Machine-learning estimates, not calculations

Compound, Theory, Remark, Result
Ca(111)/BaAl₂O₄(101̄0) interface, ML-r²SCAN+rVV10, this method failed a lab check: work of separation, work of separation (WoS) 1.68 J/m2
N-ended Ta₂N(112̄1) with a Ni(001) overlayer, ML-r²SCAN+rVV10, "this method has passed no lab check, and failed one on pairs that react", interfacial cleavage energy 3.46 J/m2
B₁₃C₂(011̄5)/AlInAs₂(001) [zincblende (100)] interface, ML-r²SCAN+rVV10, this method failed a lab check: work of separation, work of separation (WoS) 1.45 J/m2
Hf₅Ge₃(101̄0)/Ba₃SnO(110) interface, ML-r²SCAN+rVV10, -, work of separation (WoS) 1.51 J/m2
Pm-3m YAg(100) on Immm K2PtS2(001), ML-r²SCAN+rVV10, this method failed a lab check: work of separation, work of separation (WoS) 0.78 J/m2
HfC(001) with a Rh(001) overlayer, ML-r²SCAN+rVV10, "this method has passed no lab check, and failed one on pairs that react", interfacial cleavage energy 3.87 J/m2
Pbcm PbO(100) on R-3m RbYS2(10-14), ML-r²SCAN+rVV10, -, work of separation (WoS) 0.32 J/m2
Pm-3m VTc(111) on P-1 HfZrO4(001) [baddeleyite (001)], ML-r²SCAN+rVV10, this method failed a lab check: work of separation, work of separation (WoS) 2.57 J/m2